Neural-network predictions for real and hypothetical materials

1. cobalt(II) metaphosphate (CoP2O6) (P-31m, No. 162): ML-PBEsol+U (remark: without LO-TO splitting) highest-frequency Γ mode without LO–TO splitting 961 cm^-1